## amorphous 83.1SiO2–9.3P2O5–7.7ZrO2 (mol%)
ML-r2SCAN+rVV10 results
remark: a learned potential made the glass
density: 2.43 g/cm³

## tetragonal ZnGa2SiAs4 (I-42m), Li atom occupying a Zn lattice site, in the growth that favours it most
ML-r2SCAN with HSE06 band edges results
remark: further charges may be stable
formation energy with Fermi level in mid gap: 0.11 eV

## a-As23Sb8Se55Te14
an ML model of a learned potential results
density: 4.69 g/cm³

## Ni3Si/ZnO (000-1) Schottky contact
ML-r2SCAN with HSE06 band edges results
remark: this method failed a lab check
electron barrier: -0.21 eV

## amorphous SiO2/HfO2 with an oxide layer of 75% Ga and 25% Ca
ML-DFT (r2SCAN) results
remark: a learned potential made the glass; this method failed a lab check; the HfO2 is largely crystalline
threshold shift: -0.215 V

## a-Al2O3 with an IrTc metal gate, with 4.5 interfacial O atoms per nm²
ML-DFT (r2SCAN) results
remark: a learned potential made the glass
unrelaxed work of separation: 1.90 J/m²

## Mg10In2Pd7Pt (Pmn21)
ML-DFT (r2SCAN) results
plasma frequency: 5.73 eV

## film of Tl (0001) on TiSi (210)
ML-r2SCAN+rVV10 results
remark: this method failed a lab check
work of separation: 1.19 J/m²